Within ML-DFT-r2SCAN, amorphous B50Nb19Ge16Ga15 oxide (remark: a learned potential made the glass) is found to have a static k value of 7.04.
Within ML-DFT-r2SCAN, a-Ta0.78B0.09N0.05H0.08 (mass density 2.071 g cm⁻³) (remark: a learned potential made the glass) is found to have a static k value of 17.7.
Within ML-DFT-r2SCAN, amorphous Si87Co13 oxynitride with 52% N (remark: a learned potential made the glass) is found to have a static k value of 7.07.
amorphous Si71Ca22P7 oxide was studied in ML-DFT-r2SCAN (remark: a learned potential made the glass), where its static k value equals 5.73.
Within ML-DFT-r2SCAN, a-La0.52Si0.48O1.74 (remark: a learned potential made the glass) is found to have a static k value of 14.6.
Within ML-DFT-r2SCAN, amorphous As36Se31Sb33 (remark: a learned potential made the glass) is found to have a static k value of 25.7.
Within ML-DFT-r2SCAN, amorphous S55W45 oxide (remark: a learned potential made the glass) is found to have a static k value of 8.7.
Within ML-DFT-r2SCAN, a-Ti0.41Sn0.32Zn0.27O1.73 (remark: a learned potential made the glass) is found to have a static k value of 19.5.
Within ML-DFT-r2SCAN, amorphous silicon zirconium tantalum oxynitride (Zr/(Si+Zr+Ta) = 0.14, Ta/(Si+Zr+Ta) = 0.07, N/(N+O) = 0.41) (remark: a learned potential made the glass) is found to have a static k value of 8.5.
a-Ga0.08Ge0.11Te0.33Se0.48 was studied in ML-DFT-r2SCAN (remark: a learned potential made the glass), where its static k value equals 17.1.
Within ML-DFT-r2SCAN, a-ZnO–ZrO2–GeO2 (52 mol% ZnO, 29 mol% ZrO2, 19 mol% GeO2) (remark: a learned potential made the glass) is found to have a static k value of 15.3.
a-Ge0.33Te0.14Se0.28S0.25 was studied in ML-DFT-r2SCAN (remark: a learned potential made the glass), where its static k value equals 9.9.